Within ML-r²SCAN, Ba2Zr2O5 (space group Imma) is found to have a formation enthalpy of -3.25 eV/atom.